Estimates for ideal, clean interfaces

hexagonal cobalt(0001) on cubic niobium-tin(111) was studied in ML-estimated r2SCAN+rVV10, where its work of separation equals 3.62 J/m².
tetragonal dimolybdenum boride (211) on tetragonal rubidium tetrafluoroaluminate (100) was studied in ML-estimated r2SCAN+rVV10 (remark: this method failed a lab check: work of separation), where its work of separation equals 0.64 J/m².
monoclinic magnesium metagermanate (11-1) on cubic calcium fluoride (111) was studied in ML-estimated r2SCAN+rVV10, where its work of separation equals 0.92 J/m².
hafnium oxide (110) [Pca21] on tetragonal Sr4P2O(001) was studied in ML-estimated r2SCAN+rVV10, where its work of separation equals 2 J/m².
cubic trinickel silicide (111) on cubic VTc(110) was studied in ML-estimated r2SCAN+rVV10, where its work of separation equals 5.05 J/m².
cubic iridium(100) on orthorhombic YGe3(021) was studied in ML-estimated r2SCAN+rVV10, where its work of separation equals 4.4 J/m².
P63/mmc Zr(0001) on R-3m GeSb2Te4(0001) was studied in ML-estimated r2SCAN+rVV10 (remark: this method failed a lab check: work of separation), where its work of separation equals 1.94 J/m².
Within ML-estimated r2SCAN+rVV10, rhombohedral molybdenum diboride (10-14) on orthorhombic calcium hydride (011) (remark: this method failed a lab check: work of separation) is found to have a work of separation of 1.73 J/m².